{"formula": "LaO₉V₃", "sg": "No. 11", "case": "point defect Hᵢ, in the growth that favours it most", "xc": "ML-r²SCAN with HSE06 band edges", "remark": "further charges may be stable", "defect formation energy E^f for a mid-gap Fermi level [eV]": -0.04}
{"formula": "Ag₂CaS₄Ti", "sg": "No. 121", "case": "point defect Al_{Ca}, in the growth that favours it most", "xc": "ML-r²SCAN+rVV10 with HSE06 band edges", "remark": "further charges may be stable", "defect formation energy E^f for a mid-gap Fermi level [eV]": 1.40}
{"formula": "HfI₄", "sg": "No. 15", "case": "point defect Te_{I}", "xc": "an ML model of the study of a defect (r²SCAN+rVV10, against HSE06's band edges)", "remark": "further charges may be stable", "formation energy of the defect with the Fermi level at mid-gap, under growth conditions that favour it [eV]": 0.97}
{"formula": "Al2Ge2O7", "sg": "C2/c", "case": "N on O's site, in the growth that favours it most", "xc": "ML-r²SCAN with HSE06 band edges", "remark": "further charges may be stable", "defect formation energy E^f for a mid-gap Fermi level [eV]": 3.11}
{"formula": "Ba₄Nb₂O₁₂Te", "sg": "No. 160", "case": "point defect W_{Nb}, in the growth that favours it most", "xc": "ML-r²SCAN with HSE06 band edges", "remark": "further charges may be stable", "defect formation energy E^f for a mid-gap Fermi level [eV]": -0.33}
{"formula": "Ag₂S₄SiZn", "sg": "No. 82", "case": "point defect Al_{Zn}, in the growth that favours it most", "xc": "ML-r²SCAN with HSE06 band edges", "remark": "further charges may be stable", "defect formation energy E^f for a mid-gap Fermi level [eV]": 0.48}
{"formula": "BaHfGe3O9", "sg": "P-6c2", "case": "Ge vacancy, in the growth that favours it most", "xc": "ML-r²SCAN with HSE06 band edges", "remark": "further charges may be stable", "defect formation energy E^f for a mid-gap Fermi level [eV]": 5.37}
{"formula": "Al₂O₄Sn", "sg": "No. 40", "case": "point defect Clᵢ", "xc": "an ML model of the study of a defect (r²SCAN, against HSE06's band edges)", "remark": "further charges may be stable", "formation energy of the defect with the Fermi level at mid-gap, under growth conditions that favour it [eV]": 2.02}
{"formula": "S₂SeZn₃", "sg": "No. 9", "case": "point defect In_{Zn}, in the growth that favours it most", "xc": "ML-r²SCAN with HSE06 band edges", "remark": "further charges may be stable", "defect formation energy E^f for a mid-gap Fermi level [eV]": 0.09}
{"formula": "LaScSe₆Y₂", "sg": "No. 146", "case": "point defect Y_{Se}, in the growth that favours it most", "xc": "ML-r²SCAN+rVV10 with HSE06 band edges", "remark": "further charges may be stable", "defect formation energy E^f for a mid-gap Fermi level [eV]": 2.36}
{"formula": "Zn(N3)2", "sg": "P21/c", "case": "Fe on Zn's site", "xc": "an ML model of the study of a defect (r²SCAN+rVV10, against HSE06's band edges, with one trapped carrier's self-interaction removed)", "remark": "further charges may be stable", "formation energy of the defect with the Fermi level at mid-gap, under growth conditions that favour it [eV]": 0.85}
{"formula": "Sr4V6O19", "sg": "I23", "case": "Si on V's site, in the growth that favours it most", "xc": "ML-r²SCAN with HSE06 band edges", "remark": "further charges may be stable", "defect formation energy E^f for a mid-gap Fermi level [eV]": 1.43}
{"formula": "Cd₂STe₂Zn", "sg": "No. 36", "case": "point defect Te_{S}, in the growth that favours it most", "xc": "ML-r²SCAN+rVV10 with HSE06 band edges", "remark": "further charges may be stable", "defect formation energy E^f for a mid-gap Fermi level [eV]": -0.05}
{"formula": "Cu4SnP10", "sg": "R3m", "case": "As on P's site, in the growth that favours it most", "xc": "ML-r²SCAN with HSE06 band edges", "remark": "further charges may be stable", "defect formation energy E^f for a mid-gap Fermi level [eV]": 0.08}
{"formula": "ordered SiTe₀.₅S₁.₅", "sg": "No. 8", "case": "point defect Ni_{Si}, in the growth that favours it most", "xc": "ML-r²SCAN+rVV10 with HSE06 band edges", "remark": "further charges may be stable", "defect formation energy E^f for a mid-gap Fermi level [eV]": 2.25}
{"formula": "Cd2Ta2O7", "sg": "Fd-3m", "case": "interstitial H", "xc": "an ML model of the study of a defect (r²SCAN, against HSE06's band edges)", "remark": "further charges may be stable", "formation energy of the defect with the Fermi level at mid-gap, under growth conditions that favour it [eV]": -0.26}
{"formula": "FePS", "sg": "No. 14", "case": "point defect Hᵢ, in the growth that favours it most", "xc": "ML-r²SCAN with HSE06 band edges", "remark": "further charges may be stable", "defect formation energy E^f for a mid-gap Fermi level [eV]": 1.42}
{"formula": "BiNbO4", "sg": "Pnna", "case": "Cs on Bi's site", "xc": "an ML model of the study of a defect (r²SCAN, against HSE06's band edges)", "remark": "further charges may be stable", "formation energy of the defect with the Fermi level at mid-gap, under growth conditions that favour it [eV]": 2.00}
{"formula": "BaO₄S", "sg": "No. 141", "case": "point defect Naᵢ", "xc": "an ML model of the study of a defect (r²SCAN, against HSE06's band edges)", "remark": "further charges may be stable", "formation energy of the defect with the Fermi level at mid-gap, under growth conditions that favour it [eV]": 0.74}
{"formula": "NiP₂", "sg": "No. 14", "case": "point defect v_{Ni}, in the growth that favours it most", "xc": "ML-r²SCAN with HSE06 band edges", "remark": "further charges may be stable", "defect formation energy E^f for a mid-gap Fermi level [eV]": 2.67}
{"formula": "Se₆Sn₃W", "sg": "No. 15", "case": "point defect Hᵢ", "xc": "an ML model of the study of a defect (r²SCAN+rVV10, against HSE06's band edges)", "remark": "further charges may be stable", "formation energy of the defect with the Fermi level at mid-gap, under growth conditions that favour it [eV]": 1.06}
{"formula": "AuCaSe₃Y", "sg": "No. 36", "case": "point defect Nd_{Y}, in the growth that favours it most", "xc": "ML-r²SCAN+rVV10 with HSE06 band edges", "remark": "further charges may be stable", "defect formation energy E^f for a mid-gap Fermi level [eV]": 0.09}
{"formula": "Cs₄O₄Sn", "sg": "No. 70", "case": "point defect Snᵢ, in the growth that favours it most", "xc": "ML-r²SCAN with HSE06 band edges", "remark": "further charges may be stable", "defect formation energy E^f for a mid-gap Fermi level [eV]": 2.27}
{"formula": "Li₅MnSbTe₃Zn", "sg": "No. 2", "case": "point defect v_{Mn}, in the growth that favours it most", "xc": "ML-r²SCAN with HSE06 band edges", "remark": "further charges may be stable", "defect formation energy E^f for a mid-gap Fermi level [eV]": 0.46}